Properties predicted by machine learning for materials that may not exist

With ML-r2SCAN with HSE06 band edges, we obtain for the point defect V_{W} in Na2Li8U11W2O44 in P-1 (remark: further charges may be stable) a transition level above valence band (0/-1) of 1.62 eV.
Calculations on Be on B's site in BAsO4 in P3121 with ML-DD-RSH-CAM (remark: further charges may be stable) yield a transition level above valence band (0/-1) of 2.75 eV.
Calculations on N on As's site in InAl2As3 in Cc with ML-r2SCAN+rVV10 with HSE06 band edges (remark: further charges may be stable) yield a transition level above valence band (0/-1) of 1.81 eV.
With ML-r2SCAN with HSE06 band edges, we obtain for the point defect Zr_{Y} in YPO4 (yttrium(III) phosphate) in I41/amd (remark: further charges may be stable) a transition level above valence band (0/-1) of 7.52 eV.
Calculations on interstitial P in ReP3 in Pnma with ML-r2SCAN with HSE06 band edges (remark: further charges may be stable) yield a transition level above valence band (0/-1) of 0.63 eV.
Calculations on Al on Zn's site in Cu2ZnSiS4 in I-42m with ML-hybrid DFT (HSE06) (remark: further charges may be stable) yield a transition level above valence band (0/-1) of 2.47 eV.
With ML-r2SCAN with HSE06 band edges, we obtain for the point defect Ga_{Be} in Be2SnSiAs4 in I-4 (remark: further charges may be stable) a transition level above valence band (0/-1) of 1.54 eV.
With ML-r2SCAN with HSE06 band edges, we obtain for the point defect V_{Se} in Ag2In2Se3S in C2 (remark: further charges may be stable) a transition level above valence band (0/-1) of 1.19 eV.
Calculations on the point defect In_{As} in CaGa2As2 in R-3m with ML-r2SCAN with HSE06 band edges (remark: further charges may be stable) yield a transition level above valence band (0/-1) of 0.01 eV.
With ML-hybrid DFT (HSE06), we obtain for the point defect H_{i} in Mg4SN7 in Pa-3 (remark: further charges may be stable) a transition level above valence band (0/-1) of 1.91 eV.
With ML-DD-RSH-CAM, we obtain for the point defect Zn_{Te} in Mg2ZnTe3 in Cc (remark: further charges may be stable) a transition level above valence band (0/-1) of 2.52 eV.
Calculations on P vacancy in GaB15As8P8 in Cm with ML-DD-RSH-CAM (remark: further charges may be stable) yield a transition level above valence band (0/-1) of 0.88 eV.
With ML-r2SCAN with HSE06 band edges, we obtain for C on Se's site in FeSe2 in Pnnm (remark: further charges may be stable) a transition level above valence band (0/-1) of 0.95 eV.
With ML-hybrid DFT (HSE06), we obtain for the point defect V_{Sn} in Mg2Al4SnGeSb8 in I-4 (remark: further charges may be stable) a transition level above valence band (0/-1) of 0.76 eV.
With ML-DD-RSH-CAM, we obtain for Al on Ge's site in GeO2 in P3121 (remark: further charges may be stable) a transition level above valence band (0/-1) of 3.41 eV.
With ML-r2SCAN+rVV10 with HSE06 band edges, we obtain for Sb on Se's site in BaAg2GeSe4 in I222 (remark: further charges may be stable) a transition level above valence band (0/-1) of 0.09 eV.
Calculations on the point defect V_{O} in Cl2O(SeO3)2 in Pba2 with ML-r2SCAN+rVV10 with HSE06 band edges (remark: further charges may be stable) yield a transition level above valence band (0/-1) of 2.80 eV.
With ML-DD-RSH-CAM, we obtain for the point defect V_{S} in IrBiS in P21/c (remark: further charges may be stable) a transition level above valence band (0/-1) of 0.79 eV.
Calculations on the point defect Tm_{Pt} in PtS2 (platinum disulphide) in P-3m1 with ML-hybrid DFT (HSE06) (remark: further charges may be stable; 4f levels left out) yield a transition level above valence band (0/-1) of 0.06 eV.
With ML-DD-RSH-CAM, we obtain for Mg on Ta's site in Sr2TaN3 in C2/c (remark: further charges may be stable) a transition level above valence band (0/-1) of 1.84 eV.
Calculations on Sn on Sb's site in CuSbSe2 in Pnma with ML-r2SCAN+rVV10 with HSE06 band edges (remark: further charges may be stable) yield a transition level above valence band (0/-1) of 0.01 eV.
With ML-r2SCAN with HSE06 band edges, we obtain for the point defect V_{Ca} in CaGa2S4 (calcium gallium sulfide) in Fddd (remark: further charges may be stable) a transition level above valence band (0/-1) of 0.83 eV.
Calculations on Pt on Ca's site in Ca2ScAsO6 in P21/c with ML-hybrid DFT (HSE06) (remark: further charges may be stable) yield a transition level above valence band (0/-1) of 4.05 eV.
Calculations on the point defect I_{Se} in Be3HgSe4 in P-43m with ML-r2SCAN+rVV10 with HSE06 band edges (remark: further charges may be stable) yield a transition level above valence band (0/-1) of 2.42 eV.